Approximate values from a learned model (not calculations).

Crystal; Method; Remark; Result
In0.125Ga0.875As0.6875P0.3125/In0.125Al0.875P0.875Sb0.125 heterojunction (substrate: GaAs(001)); ML-HSE06 + spin-orbit coupling; this method failed a lab check; conduction-band offset (In0.125Al0.875P0.875Sb0.125 minus In0.125Ga0.875As0.6875P0.3125) -0.15 eV
Zn0.9375Mg0.0625Se/AlAs0.0625Sb0.9375 heterojunction (substrate: GaSb(001)); ML-HSE06 + spin-orbit coupling; this method failed a lab check; conduction-band offset (AlAs0.0625Sb0.9375 minus Zn0.9375Mg0.0625Se) 0.90 eV
In0.3125Ga0.6875As0.4375P0.5625/ZnS0.6875Se0.0625Te0.25 on GaAs(001); ML-HSE06 + spin-orbit coupling; this method failed a lab check; conduction-band offset (ZnS0.6875Se0.0625Te0.25 minus In0.3125Ga0.6875As0.4375P0.5625) 0.20 eV
In0.8125Ga0.1875As/In0.0625Ga0.9375As0.75Sb0.25 on Al0.1875Ga0.8125Sb(001); ML-HSE06 + spin-orbit coupling; this method failed a lab check; conduction-band offset (In0.0625Ga0.9375As0.75Sb0.25 minus In0.8125Ga0.1875As) 0.23 eV
Al0.0625Ga0.9375As/GaP on MgS0.0625Se0.9375(001); ML-HSE06 + spin-orbit coupling; this method failed a lab check; conduction-band offset (GaP minus Al0.0625Ga0.9375As) 0.10 eV
Al0.875Ga0.125As0.9375Sb0.0625/In0.25Al0.75As heterojunction (substrate: GaAs(001)); ML-HSE06 + spin-orbit coupling; this method failed a lab check; conduction-band offset (In0.25Al0.75As minus Al0.875Ga0.125As0.9375Sb0.0625) 0.02 eV
In0.875Al0.125As0.3125P0.6875/In0.0625Ga0.9375As heterojunction (substrate: AlSb(001)); ML-HSE06 + spin-orbit coupling; this method failed a lab check; conduction-band offset (In0.0625Ga0.9375As minus In0.875Al0.125As0.3125P0.6875) -0.32 eV
Al0.375Ga0.625Sb/AlAs0.3125Sb0.6875 heterojunction (substrate: InP(001)); ML-HSE06 + spin-orbit coupling; this method failed a lab check; conduction-band offset (AlAs0.3125Sb0.6875 minus Al0.375Ga0.625Sb) -0.09 eV
Hg0.5Zn0.5Te/Hg0.625Zn0.375Te heterojunction (substrate: Hg0.625Zn0.375Te(001)); ML-HSE06 + spin-orbit coupling; this method failed a lab check; conduction-band offset (Hg0.625Zn0.375Te minus Hg0.5Zn0.5Te) -0.21 eV
In0.375Al0.625Sb/In0.3125Al0.6875Sb heterojunction (substrate: In0.5Al0.5Sb(001)); ML-HSE06 + spin-orbit coupling; this method failed a lab check; conduction-band offset (In0.3125Al0.6875Sb minus In0.375Al0.625Sb) 0.06 eV
GaAs0.375P0.625/GaAs0.625P0.375 heterojunction (substrate: GaAs(110)); ML-HSE06 + spin-orbit coupling; this method failed a lab check; conduction-band offset (GaAs0.625P0.375 minus GaAs0.375P0.625) -0.06 eV
InP/In0.5Al0.5As heterojunction (substrate: InAs0.625P0.375(001)); ML-HSE06 + spin-orbit coupling; this method failed a lab check; conduction-band offset (In0.5Al0.5As minus InP) 0.19 eV
AlAs0.375P0.625/In0.875Al0.125As0.9375P0.0625 on In0.25Al0.75P(001); ML-HSE06 + spin-orbit coupling; this method failed a lab check; conduction-band offset (In0.875Al0.125As0.9375P0.0625 minus AlAs0.375P0.625) -0.24 eV
Ge/Al0.3125Ga0.6875As0.6875Sb0.3125 heterojunction (substrate: InP(001)); ML-HSE06 + spin-orbit coupling; this method failed a lab check; conduction-band offset (Al0.3125Ga0.6875As0.6875Sb0.3125 minus Ge) 0.43 eV
Hg0.3125Zn0.6875S0.1875Se0.8125/In0.25Ga0.75As0.3125P0.6875 on GaAs(001); ML-HSE06 + spin-orbit coupling; this method failed a lab check; conduction-band offset (In0.25Ga0.75As0.3125P0.6875 minus Hg0.3125Zn0.6875S0.1875Se0.8125) 0.65 eV
Cd0.375Mg0.625Te/Hg0.375Cd0.625S0.3125Te0.6875 heterojunction (substrate: CdS0.1875Te0.8125(001)); ML-HSE06 + spin-orbit coupling; this method failed a lab check; conduction-band offset (Hg0.375Cd0.625S0.3125Te0.6875 minus Cd0.375Mg0.625Te) -1.31 eV